Ba5Nb2O9(O2) (Fmm2)
functional: ML-r2SCAN+rVV10 shifted to the HSE06 gap
theoretical maximum power conversion efficiency of a 0.5 μm thick solar cell from direct absorption: 0 %

monoclinic Ba4Sr7Ca7Mn6 (Cm)
functional: ML-r2SCAN meta-GGA
ε″ (interband, 1.25 eV): 19

trigonal La3Zn2RhAu (P31c)
functional: ML-r2SCAN meta-GGA
CIE L*: 79

orthorhombic Y2MgIn2Cl8F2 (Pnma)
functional: ML-r2SCAN meta-GGA
hole effective mass along [001]: 4 m_0

trigonal ZnTiSeO6 (P-31c)
functional: ML-r2SCAN+SOC
band gap E_g including spin-orbit coupling (r2SCAN): 2.4 eV

Cs2SnNpTe4 (I4132)
functional: ML-r2SCAN+rVV10
predicted smallest direct gap: 0.5 eV

triclinic MnGeAs2P2F16 (P-1)
functional: ML-r2SCAN+U+rVV10
E(VB) − E(VB−1) in the spin channel of the valence-band maximum: 0.10 eV

tetragonal PtPd5Zn4 (P4/mmm)
functional: ML-r2SCAN meta-GGA
v_m: 2.4 km s⁻¹

trigonal Hf7Cu8AgIr8Ru8 (P3m1)
functional: ML-r2SCAN meta-GGA
ω_p,min: 2.1 eV

SrYSi6SnN11 (P63mc)
functional: ML-r2SCAN meta-GGA
phonon contribution to the Helmholtz free energy (T = 200 K): 90 meV per atom

orthorhombic LaMgPdGa2 (Imm2)
functional: ML-r2SCAN meta-GGA
ε″ (interband, 1 eV): 33

tetragonal Ba3PIn11 (I4/m)
functional: ML-r2SCAN meta-GGA
ε″ (interband, 0.75 eV): 46

triclinic AgCoBrCl3 (P1)
functional: ML-r2SCAN+U+rVV10
hole DOS mass m_dh: 4 m_0

La4Ir4Au5 (P2/m)
functional: ML-r2SCAN meta-GGA
volumetric mass density: 14 g/cc

orthorhombic WCoAs2 (Pmn2_1)
functional: ML-r2SCAN meta-GGA
square root of the mean-square Fermi velocity: 2.8 ×10⁵ m/s

cubic Zn3In5Ga2Ni10 (Fm-3m)
functional: ML-r2SCAN meta-GGA
Pugh's ratio B/G: 4.0

triclinic La3RuSe3N2 (P-1), temperature: 300 K
functional: ML-r2SCAN meta-GGA
phonon frequency at which cumulative κ_lat reaches 90% of the total: 140 cm-1

orthorhombic Mg2AlB2 (Cmmm)
functional: ML-r2SCAN meta-GGA
spectral width of the hyperbolic regime: 0.00 eV

orthorhombic Pd2Cu3Hg2 (Cmmm)
functional: ML-r2SCAN meta-GGA
spin-orbit-corrected formation energy per atom: 0.0 eV atom⁻¹

MgSc3In2Ni4 (Pm)
functional: ML-r2SCAN meta-GGA
α_s (opaque sample): 43 %

monoclinic La4PTe2S (P2/m)
functional: ML-r2SCAN meta-GGA
intensity reflection coefficient at 633 nm: 16 %

monoclinic K2UO2Br4 (C2/m)
functional: ML-r2SCAN+rVV10 shifted to the HSE06 gap
photon energy at which the direct absorption coefficient reaches 10 μm⁻¹: 3.9 eV

monoclinic Al2In4Se9 (Cc)
functional: ML-r2SCAN meta-GGA
longitudinal piezoelectric d constant maximised over direction: 8 pC/N

tetragonal TiRh2Pd (P4/mmm)
functional: ML-r2SCAN meta-GGA
α_s (opaque sample): 34 %